Formula & Method & Remark & Electron barrier from the first layer into the second [eV] \\
\hline
junction between In$_{0.3125}$Ga$_{0.6875}$As$_{0.875}$P$_{0.125}$ and Hg$_{0.625}$Cd$_{0.1875}$Mg$_{0.1875}$S$_{0.875}$Se$_{0.125}$ on a (001) InP substrate & ML-HSE06+SOC & this method failed a lab check & -0.44 \\
junction between Rh and In$_{0.625}$Ga$_{0.375}$As$_{0.8125}$P$_{0.1875}$ on a (001) AlAs$_{0.25}$Sb$_{0.75}$ substrate & ML-HSE06+SOC & this method failed a lab check & -0.39 \\
junction between In$_x$Al$_{1-x}$P (x = 0.125) and In$_{0.4375}$Al$_{0.1875}$Ga$_{0.375}$As on a (110) In$_{0.25}$Al$_{0.75}$P substrate & ML-HSE06+SOC & this method failed a lab check & -0.04 \\
Zn0.4375Cd0.5625Se/CdS0.625Te0.375 on Ge(110) & ML-HSE06+SOC & this method failed a lab check & -0.16 \\
junction between In$_{0.25}$Al$_{0.125}$Ga$_{0.625}$As and InP on a (001) InP substrate & ML-HSE06+SOC & this method failed a lab check & 0.11 \\
junction between In$_x$Al$_{1-x}$As (x = 0.125) and Al$_x$Ga$_{1-x}$As (x = 0.9375) on a (110) InAs substrate & ML-HSE06+SOC & this method failed a lab check & -0.01 \\
Al0.8125Ga0.1875Sb/In0.75Ga0.25As on Al0.3125Ga0.6875Sb(001) & ML-HSE06+SOC & this method failed a lab check & -1.41 \\
junction between In$_{0.8125}$Ga$_{0.1875}$As$_{0.4375}$P$_{0.5625}$ and GaAs on a (110) GaP$_{0.25}$Sb$_{0.75}$ substrate & ML-HSE06+SOC & this method failed a lab check & -0.13 \\